Estimates, from a fitted model

Columns: ML-estimated bandgap [eV]; ML-estimated linear coefficient of thermal expansion [10⁻⁶/K]; ML-estimated Debye temperature θ_D [kelvins]
NbO₀.₈₉N₀.₉₅As₀.₀₅ 2.0 6.1 585
SiSn₂ 0.53 5.7 274
LaBiCo2O6 0.9 11.3 385
Na₂EuInS₄ (space group I4̄2m) 2.2 17.4 243
AlCs3Ge1.4O7Si0.6 5.4 15.0 281
Li2Si3NiS8 2.4 13.2 320
CeHg3P3 0.48 13.2 197
Ag1.9Cu0.1Se (space group P212121) 0.35 20.2 158
Mn₀.₇₈Cd₀.₂₂Se 2.7 4.5 184
Cs0.94Rb0.06WP3O11 3.5 15.4 320
Fe₀.₄₈Cu₁.₄₄O₀.₉₆N₀.₁₂ 1.7 9.7 293
Lu₂O₀.₂₄S₂.₇₆ 3.0 8.6 268
W₀.₀₈P₀.₉₂PbSe₃ 1.6 16.6 152
Nd2O2CN1.6Li0.4 3.7 11.2 344
Li₀.₆₅Rb₀.₃₅H 4.9 32.8 384
NaTi₂BiS₆ 1.1 15.8 261
Ba₁.₆₉₄Sr₀.₀₃H₂.₄₄₇Cl 3.2 19.8 247
Cu₀.₈₃Al₀.₉S₂.₁₇ 2.0 10.5 358
Na2WH2O3F4 5.0 27.3 285
LiCaNiF5.1O0.9 2.5 17.9 393
Na₂Sm₂Ga₁₁AsSe₁₉ 2.3 10.9 218
MgTeSe₄ 1.4 16.3 196
CrSe₃ 0.51 14.4 228
Na2HfF5.4S0.6 (space group Fm-3m) 4.8 24.5 301
KNa₄NbO₅ 4.0 21.5 403
MgTeH₈O₈ 5.1 22.4 453
ScAgP₂Se₅.₉₅S₀.₀₅ 1.6 12.7 187
RbPS₆ 2.9 29.6 194
Sr3Tb2H2O5 3.9 12.0 378
TlBSe₂ (space group I4̄2d) 1.9 14.4 155
CdSn2I4Cl2 2.7 25.7 128
Eu₀.₉₉Gd₀.₀₁FeO₃ 2.0 9.8 451